Output of a DFT surrogate for real and hypothetical materials (not calculations)

formula & space group & functional & CB spin-splitting coefficient α [eV Å] \\
\hline
ordered K$_{0.2}$Cs$_{0.8}$Cl & Immm, #71 & ML-r2SCAN + spin-orbit coupling & 0.000 \\
AgMn2InS4 & I-42m & ML-r2SCAN + spin-orbit coupling & 0.061 \\
KTcO$_4$ (potassium pertechnetate) & Pbcn, #60 & ML-r2SCAN + spin-orbit coupling & 0.000 \\
BeCdS$_2$ & Pmc2$_1$, #26 & ML-r2SCAN + spin-orbit coupling & 0.068 \\
Bi$_2$LaRb$_3$S$_6$ & C2/m, #12 & ML-r2SCAN + spin-orbit coupling & 0.000 \\
ordered CdBr$_{1.5}$Cl$_{0.5}$ & C2/m, #12 & ML-r2SCAN + spin-orbit coupling & 0.000 \\
C$_{13}$H$_{22}$N$_2$O$_2$ & P$\bar{1}$, #2 & ML-r2SCAN + spin-orbit coupling & 0.000 \\
AlSe$_2$O$_5$F & C222$_1$, #20 & ML-r2SCAN + spin-orbit coupling & 0.084 \\
Sr$_2$OFCl & C2/m, #12 & ML-r2SCAN + spin-orbit coupling & 0.000 \\
Sb30H22 & P-1 & ML-r2SCAN + spin-orbit coupling & 0.000 \\
Ba2KO2Cl & R-3m & ML-r2SCAN + spin-orbit coupling & 0.000 \\
ScSnKCl$_6$ & P$\bar{3}$1c, #163 & ML-r2SCAN + spin-orbit coupling & 0.000 \\
Cs2CeTiV2O10 & R3m & ML-r2SCAN + spin-orbit coupling & 0.075 \\
Pb$_2$CsI$_5$ & I4/mcm, #140 & ML-r2SCAN + spin-orbit coupling & 0.000 \\
KRaBrF2 & Cmcm & ML-r2SCAN + spin-orbit coupling & 0.000 \\
C$_3$H$_5$N$_3$O$_8$ & Cmc2$_1$, #36 & ML-r2SCAN + spin-orbit coupling & 0.028 \\
CaRb2(HfO3)2 & P-3 & ML-r2SCAN + spin-orbit coupling & 0.000 \\
SnCs$_3$F$_5$ & Ibam, #72 & ML-r2SCAN + spin-orbit coupling & 0.000 \\
DyCd7BPd7O17 & P63/m & ML-r2SCAN + spin-orbit coupling & 0.000 \\
BeLi$_2$Te$_2$ & Ibam, #72 & ML-r2SCAN + spin-orbit coupling & 0.000 \\
Pb$_3$Tl$_2$F$_8$ & C2/m, #12 & ML-r2SCAN + spin-orbit coupling & 0.000 \\
BaCaZr2O6 & R3 & ML-r2SCAN + spin-orbit coupling & 0.098 \\
CuClF & P$\bar{1}$, #2 & ML-r2SCAN + spin-orbit coupling & 0.000 \\
Li5Ca6Mg4Zn10N15 & P213 & ML-r2SCAN + spin-orbit coupling & 0.039 \\